Rough figures, taken from calculations and perturbed at random.

The approximate HSE06 result for the binding energy of the complex (energy cost of separating the pair) for neutral defects of the (H_{i}–H_{i}) defect complex in Si is about 2.0 eV.
In approximate dielectric-dependent hybrid+SOC, the conduction-band offset (second layer minus the first layer) associated with LaScO3/LaAl0.5In0.5O3 (substrate: LaAl0.5In0.5O3(001)) (remark: this method failed a lab check: barrier for electrons) is about -0.16 eV.
We consider the Si–vacancy pair moving on the Ga sublattice in GaP (doubly negative), for which the approximate HSE06 barrier to long-range migration in three dimensions is about 2.1 eV.
Result for Nb(110)/single-layer BiOI (remark: the sheet didn't stay whole), approximate r2SCAN+rVV10 level, work per unit area to rigidly separate the interface: about 0.8 J/m2.
The approximate HSE06 value of the (+/-) thermodynamic transition level above the valence band edge for interstitial H in monoclinic ZrO2 (P21/c) is 3.48 eV.
Note that the approximate HSE06 (0/-) thermodynamic transition level below the conduction band edge for the (P_{Si}–O_{i}) defect complex in α-quartz SiO2 (No. 154) is 5.0 eV.
